Estimated by a model fitted to DFT

wurtzite ZnO, complex of P in place of one O atom and substitutional S on the O sublattice by ML-estimated HSE06 (remark: shallow levels aren't counted) => ε(+3/+1) above the valence band maximum 0.45 eV
HfZrO4 (Pc), Na atom occupying a Hf site next to P replacing a Zr atom, an ordered alloy by surrogate HSE06 (remark: shallow levels aren't counted) => location of ε(-4/-6) above the valence band edge 5.41 eV
4H-SiC, interstitial F atom immediately neighbouring Be occupying one C site by ML-estimated HSE06 (remark: shallow levels aren't counted) => transition level above valence band (-1/-3) 2.68 eV
beta-Si3N4 (P63/m), H interstitial as a nearest neighbour of an interstitial K atom by ML-HSE06 (remark: shallow levels aren't counted) => transition level above valence band (0/-2) 5.49 eV
hafnon, HfSiO4, La on Hf's site next to Se on O's site by ML-predicted HSE06 (remark: shallow levels aren't counted) => +3/+1 level, VBM-referenced 0.95 eV
bixbyite In2O3, H at an interstitial site next to substitutional S on the O site by ML-HSE06 (remark: shallow levels aren't counted) => +5/+3 ionization level above the VBM 0.53 eV
fluorite CaF2, Zr occupying one Ca site next to C on the F sublattice by ML-HSE06 (remark: shallow levels aren't counted) => 0/-1 charge-state transition energy above the VBM 8.3 eV
cubic diamond (C), Sb occupying one C site paired with the S_C substitutional defect at nearest-neighbour distance by ML-predicted HSE06 (remark: shallow levels aren't counted) => transition level above valence band (+1/0) 2.75 eV
anatase TiO2, La_Ti-N_i pair by ML-predicted HSE06 (remark: shallow levels aren't counted) => thermodynamic 0/-1 level above the valence band 2.46 eV
alpha-quartz SiO2 (P3221), Ca replacing a Si atom next to Ge in place of one Si atom by estimated HSE06 (remark: shallow levels aren't counted) => transition level for -1/-2 relative to the VBM 3.2 eV
monoclinic HfO2, first-neighbour pair formed by Re at a site normally held by Hf and Ca occupying one Hf site by estimated HSE06 (remark: shallow levels aren't counted) => E(0/-1) − E_VBM 3.05 eV
bixbyite Y2O3, Nb substituting for Y paired with substitutional Ca on the Y site at nearest-neighbour distance by ML-estimated HSE06 (remark: shallow levels aren't counted) => transition level for +1/0 relative to the VBM 3.77 eV
2H-AlN, Mn occupying one Al site immediately neighbouring Nb at a site normally held by Al by ML-predicted HSE06 (remark: shallow levels aren't counted) => transition level above valence band (+1/0) 3.38 eV
cuprite Cu2O, nearest-neighbor pair of an extra, interstitial iron atom and indium at a copper site by ML-HSE06 (remark: shallow levels aren't counted) => transition level above valence band (+2/+1) 0.64 eV
ZnTe (F-43m), W on the Zn sublattice next to the K interstitial by estimated HSE06 (remark: shallow levels aren't counted) => thermodynamic +3/+2 level above the valence band 0.19 eV
β-Ga2O3, Be in place of one Ga atom next to a P atom occupying an O site by estimated HSE06 (remark: shallow levels aren't counted) => thermodynamic charge transition level (+4/+2) from the valence band 1.99 eV
sinoite (Si2N2O), Hf_Si-Se_N complex by estimated HSE06 (remark: shallow levels aren't counted) => transition level above valence band (-1/-3) 6.34 eV
2H-WSe2, lithium at a tungsten site paired with zirconium at a tungsten site by ML-predicted HSE06 (remark: shallow levels aren't counted) => transition level above valence band (-2/-3) 1.17 eV
monoclinic ZrO2, nearest-neighbor pair of an extra, interstitial Fe atom and substitutional Sc on the Zr sublattice by ML-predicted HSE06 (remark: shallow levels aren't counted) => transition level above valence band (+1/0) 2.55 eV
CuAu-I ordered InGaAs2 (P-4m2), Ta on In's site next to interstitial Li, an ordered alloy by ML-estimated HSE06 (remark: shallow levels aren't counted) => location of ε(+3/+2) above the valence band edge 0.05 eV
tetragonal SrTiO3, B_Ti-N_i pair by surrogate HSE06 (remark: shallow levels aren't counted) => E(+3/+2) − E_VBM 0.62 eV
wurtzite GaN (P63mc), Zn_Ga substitutional defect next to a single Y atom replacing Ga by ML-HSE06 (remark: shallow levels aren't counted) => energy of the 0/-1 transition above the valence band top 0.4 eV
zinc-blende GaP, C_P-O_P complex by ML-estimated HSE06 (remark: shallow levels aren't counted) => transition level above valence band (0/-1) 1.74 eV
zinc-blende GaAs, B on Ga's site next to Ni on Ga's site by ML-estimated HSE06 (remark: shallow levels aren't counted) => position of the 0/-1 level above the VBM 0.18 eV